Output of a DFT surrogate for known or invented materials.

With ML-r2SCAN+rVV10, we obtain for the (110) surface plane of Cd4BeSe5 (space group I-4, #82) (from the bulk band edges) an ionization potential of 6.0 eV.
With ML-HSE06, we obtain for the (211) surface of In5Ag3As2Se4S2 (space group P2/m) (from the bulk band edges) an ionization potential of 5.5 eV.
Calculations on the (100) surface plane of Na2SiTe3 (space group C2/m, #12) (from the bulk band edges) with ML-HSE06 yield an ionization potential of 4.9 eV.
Calculations on the (20-1) surface plane of P2Te3 (space group C2/m, #12) (from the bulk band edges) with ML-HSE06 yield an ionization potential of 4.9 eV.
Calculations on the (101) surface plane of C5H6N3VO7 (space group P21/m, #11) (from the bulk band edges) with ML-HSE06 yield an ionization potential of 7.9 eV.
With ML-HSE06, we obtain for the (100) surface plane of Ca3Y2Sb4 (space group Pnma, #62) (from the bulk band edges) an ionization potential of 3.4 eV.
Calculations on the (100) surface plane of Sr6Ca6MgZn4Ge3S11 (space group Ama2, #40) (from the bulk band edges) with ML-r2SCAN+rVV10 yield an ionization potential of 3.3 eV.
With ML-HSE06, we obtain for the (111) surface plane of ScSbO4 (space group Cmmm, #65) (from the bulk band edges) an ionization potential of 8.1 eV.
With ML-HSE06, we obtain for the (010) surface of SrCa(CO3)2 (space group C2/c) (from the bulk band edges) an ionization potential of 7.5 eV.
With ML-HSE06, we obtain for the (001) surface plane of CaTb2S4 (space group Pnma, #62) (from the bulk band edges) (remark: 4f levels left out) an ionization potential of 6.4 eV.
With ML-HSE06, we obtain for the (012) surface plane of NaCuSe2 (space group Pnnm, #58) (from the bulk band edges) an ionization potential of 5.6 eV.
With ML-HSE06, we obtain for the (101) surface plane of Na4SiS4 (space group P-421c, #114) (from the bulk band edges) an ionization potential of 5.0 eV.